amorphous Si72B28 oxynitride with 8% N was studied in ML-r2SCAN+rVV10 (remark: a learned potential made the glass), where its formation energy per atom (E$_{form}$) equals -2.7 eV/atom.
Within ML-r2SCAN+rVV10, amorphous Si-Sr-O-N (cation ratio Si:Sr = 85:15, N/(N+O) = 0.48) (remark: a learned potential made the glass) is found to have a formation energy per atom (E$_{form}$) of -2.1 eV/atom.
amorphous Fe–La–Ge (82 at.% Fe, 12 at.% La and 6 at.% Ge) was studied in ML-DFT (r2SCAN) (remark: a learned potential made the glass), where its formation energy per atom (E$_{form}$) equals 0.1 eV/atom.
amorphous Si67Mg31Al2 oxide was studied in ML-r2SCAN+rVV10 (remark: a learned potential made the glass), where its formation energy per atom (E$_{form}$) equals -3.0 eV/atom.
Within ML-r2SCAN+rVV10, amorphous P–Te–Se (12 at.% P, 27 at.% Te and 61 at.% Se) (remark: a learned potential made the glass) is found to have a formation energy per atom (E$_{form}$) of 0.1 eV/atom.
amorphous magnesium lanthanum aluminum oxide (La/(Mg+La+Al) = 0.17, Al/(Mg+La+Al) = 0.04) was studied in ML-r2SCAN+rVV10 (remark: a learned potential made the glass), where its formation energy per atom (E$_{form}$) equals -3.0 eV/atom.
Within ML-r2SCAN+rVV10, amorphous HfSiInO$_x$ (Hf:Si:In = 55:26:19) (remark: a learned potential made the glass) is found to have a formation energy per atom (E$_{form}$) of -3.2 eV/atom.
Within ML-r2SCAN+rVV10, amorphous NbGaTiTaO$_x$ (Nb:Ga:Ti:Ta = 31:30:22:17) (remark: a learned potential made the glass) is found to have a formation energy per atom (E$_{form}$) of -2.8 eV/atom.
amorphous TiGaO$_x$ (Ti:Ga = 55:45) was studied in ML-r2SCAN+rVV10 (remark: a learned potential made the glass), where its formation energy per atom (E$_{form}$) equals -2.8 eV/atom.
amorphous SiLaAlO$_x$ (Si:La:Al = 40:35:25) was studied in ML-r2SCAN+rVV10 (remark: a learned potential made the glass), where its formation energy per atom (E$_{form}$) equals -3.4 eV/atom.
amorphous Si-Mg-O-N (cation ratio Si:Mg = 83:17, N/(N+O) = 0.55) was studied in ML-r2SCAN+rVV10 (remark: a learned potential made the glass), where its formation energy per atom (E$_{form}$) equals -1.9 eV/atom.
amorphous Y–Sr–As–Te (11 at.% Y, 7 at.% Sr, 10 at.% As and 72 at.% Te) was studied in ML-r2SCAN+rVV10 (remark: a learned potential made the glass), where its formation energy per atom (E$_{form}$) equals -0.3 eV/atom.
Within ML-r2SCAN+rVV10, amorphous AlNbZrO$_x$ (Al:Nb:Zr = 54:31:15) (remark: a learned potential made the glass) is found to have a formation energy per atom (E$_{form}$) of -3.1 eV/atom.
Within ML-r2SCAN+rVV10, amorphous gallium lanthanum oxide (Ga$_{0.64}$La$_{0.36}$O$_{1.5}$) (remark: a learned potential made the glass) is found to have a formation energy per atom (E$_{form}$) of -2.7 eV/atom.
Within ML-r2SCAN+rVV10, amorphous Si59Mg32Y9 oxynitride with 48% N (remark: a learned potential made the glass) is found to have a formation energy per atom (E$_{form}$) of -2.1 eV/atom.
amorphous NbSiO$_x$ (Nb:Si = 52:48) was studied in ML-r2SCAN+rVV10 (remark: a learned potential made the glass), where its formation energy per atom (E$_{form}$) equals -2.9 eV/atom.
amorphous Al–Ni–W–Si (50 at.% Al, 31 at.% Ni, 9 at.% W and 10 at.% Si) was studied in ML-DFT (r2SCAN) (remark: a learned potential made the glass), where its formation energy per atom (E$_{form}$) equals -0.3 eV/atom.
Within ML-r2SCAN+rVV10, amorphous Al52Hf48 oxynitride with 50% N (remark: a learned potential made the glass) is found to have a formation energy per atom (E$_{form}$) of -2.4 eV/atom.
Within ML-r2SCAN+rVV10, amorphous Mg–As–B (18 at.% Mg, 18 at.% As and 64 at.% B) (remark: a learned potential made the glass) is found to have a formation energy per atom (E$_{form}$) of -0.1 eV/atom.
amorphous As52S48 was studied in ML-r2SCAN+rVV10 (remark: a learned potential made the glass), where its formation energy per atom (E$_{form}$) equals 0.0 eV/atom.
Within ML-r2SCAN+rVV10, amorphous indium gallium aluminum oxide (In$_{0.46}$Ga$_{0.4}$Al$_{0.14}$O$_{1.5}$) (remark: a learned potential made the glass) is found to have a formation energy per atom (E$_{form}$) of -2.1 eV/atom.
amorphous Nb–P–N (19 at.% Nb, 52 at.% P and 29 at.% N) was studied in ML-DFT (r2SCAN) (remark: a learned potential made the glass), where its formation energy per atom (E$_{form}$) equals -0.5 eV/atom.
amorphous SiLiAlO$_x$ (Si:Li:Al = 52:28:20) was studied in ML-r2SCAN+rVV10 (remark: a learned potential made the glass), where its formation energy per atom (E$_{form}$) equals -2.9 eV/atom.
amorphous TeGeBBiO$_x$ (Te:Ge:B:Bi = 35:31:21:13) was studied in ML-r2SCAN+rVV10 (remark: a learned potential made the glass), where its formation energy per atom (E$_{form}$) equals -1.6 eV/atom.